Estimates, from a fitted model

For each compound: ML-estimated band gap [eV]; ML-estimated Debye temperature [K]; ML-estimated atomic volume Ω [Å³]; ML-estimated static dielectric constant
RbSmSiSe4, 2.60, 178, 29, 10.8
Ca3Zn2(FO2)2, 4.58, 470, 12.6, 15.6
cesium rubidium tin iodide Cs0.53Rb0.47SnI3, 1.42, 115, 44, 23.7
Zn0.9Ta0.1O, 3.26, 407, 12.1, 10.0
Sr2SmYb0.25Y0.75Te5, 1.23, 189, 34, 15.9
FeSbO3, 1.88, 402, 12.8, 18.2
La0.8Ce0.2FO [P4/nmm, No. 129], 3.59, 371, 15.8, 14.8
CdICl, 4.20, 142, 30, 9.4
Cd2NH, 1.33, 242, 14.3, 16.4
Rb4CuSb2Cl12, 1.31, 165, 30, 9.6
Na2Mn(H2As2O7)2·2H2O [P-1], 3.73, 366, 11.1, 6.8
KZrAuS3 [Cmcm], 1.77, 200, 23, 29.0
TbCdPO, 1.96, 322, 18.3, 19.8
Pb2V2(SeO5)3, 2.93, 291, 13.8, 23.8
I6K2NaSc [Fm-3m, No. 225], 2.77, 131, 40, 7.4
LiScGe2Se2O10, 5.11, 401, 13.4, 9.2